A fitted model's guesses for known or invented materials (not simulated directly).

We ran ML-r2SCAN+rVV10 on orthorhombic KSnPS5 (No. 55) (remark: without LO-TO splitting) and found that its ω_max(Γ) is 595 cm^-1. When triclinic C26H38N4NiO4 (No. 2) is calculated with ML-r2SCAN+rVV10 (remark: without LO-TO splitting), the ω_max(Γ) is 3264 cm^-1. When triclinic ScV(PO4)2F2 (No. 2) is calculated with ML-r2SCAN+U (remark: without LO-TO splitting), the ω_max(Γ) is 1172 cm^-1. We ran ML-DFT-r2SCAN on monoclinic Li6Ge2PbO9 (No. 12) (remark: without LO-TO splitting) and found that its ω_max(Γ) is 703 cm^-1.